Learned estimates of DFT results for real and hypothetical materials (not first-principles results):

We ran ML-r2SCAN+rVV10 with HSE06 band edges on Fm-3m TmN(100) on P-3m1 CaMg2Sb2(0001) (remark: 4f levels left out) and found that its ΔEv (TmN relative to CaMg2Sb2) is -1.0 eV.
We ran ML-r2SCAN on Sc3Nb2FeGe6Rh9 [P2/m] and found that its formation enthalpy is -0.8 eV per atom.
When a MgTe(01-18) slab [R-3m] is calculated with ML-r2SCAN, the surface energy per unit area is 0.3 J/m².
We ran ML-r2SCAN on a PdAlSc(102) slab [Pnma] and found that its electron work function is 3.7 eV.
When Tl(0001)/β-NaFeO2-structured MgSiN2(010) is calculated with ML-r2SCAN+rVV10 (remark: this method failed a lab check), the work of separation is 0.7 J/m².
When 1L PbI2 on a Cu(110) electrode is calculated with ML-r2SCAN+rVV10 with HSE06 band edges (remark: this method failed a lab check), the Schottky barrier height for electrons is -0.2 eV.
When substitutional sodium on the strontium site (Na_Sr) in SrClF [P4/nmm] is calculated with ML-DD-RSH-CAM (remark: further charges may be stable), the acceptor ionization energy (0/-) is 2.6 eV.
When amorphous Al53Y27As20 oxide is calculated with ML-r2SCAN (remark: a learned potential made the glass), the formation energy E_f is -3.1 eV per atom.
We ran ML-r2SCAN+rVV10 on SnIn2MnSe4S [P4/mcc] and found that its estimated bandgap is 0.5 eV.
When (TeO2)0.53(PbO)0.227(La2O3)0.081(HfO2)0.162 glass is calculated with ML-r2SCAN (remark: a learned potential made the glass), the static dielectric constant is 19.
We ran ML-HSE06 on C30H30O6S2 [C2] and found that its estimated bandgap is 3.9 eV.
We ran ML-r2SCAN+rVV10 on amorphous Ge11S55Se23Te11 (remark: a learned potential made the glass) and found that its E is 12 GPa.
When Fe2WMo [P4/mmm] is calculated with ML-r2SCAN, the bare plasma frequency ωpl is 5.2 eV.
We ran ML-r2SCAN+rVV10 on a Cd3NiSe4(100) slab [P-43m] (from the bulk band edges) and found that its ionization energy is 5.3 eV.
When the Eu/GaN(0001) contact is calculated with ML-r2SCAN, the γ_int is 0.1 J/m².
When the TaSi2/AlGaN2(000-1) contact is calculated with ML-r2SCAN with HSE06 band edges (remark: this method failed a lab check), the Schottky barrier height for electrons is 0.8 eV.
We ran ML-r2SCAN+U and HSE06 on BaAs2O7 [P21] and found that its ε(0) is 8.
We ran ML-HSE06+SOC on In0.625Al0.375As0.5Sb0.5/Al0.6875Ga0.3125Sb on In0.4375Al0.5625Sb(001) (remark: this method failed a lab check) and found that its ΔEc (Al0.6875Ga0.3125Sb relative to In0.625Al0.375As0.5Sb0.5) is 0.6 eV.
When amorphous In8Ge3Te89 is calculated with ML-r2SCAN (remark: a learned potential made the glass), the static dielectric constant is 37.
When 1L SnS on a Mo(110) electrode is calculated with ML-r2SCAN+rVV10, the unrelaxed work of separation W_sep is 3.9 J/m².
We ran ML-r2SCAN on Mo at infinite dilution in Hf [P63/mmc] and found that its enthalpy of solution from the pure element is 1.2 eV.
We ran ML-r2SCAN on Cu7ZnHfBa9Si12 [C2/m] and found that its estimated bandgap is 0.0 eV.
We ran ML-HSE06 on CdCaNH [P63mc] and found that its estimated bandgap is 2.2 eV.
We ran an ML model of the study of adsorption in HSE06 (starting from r2SCAN's structures) on a Ga3In2P3S3(012) slab [Pmm2] and found that its HSE06 adsorption energy of CO is -0.4 eV.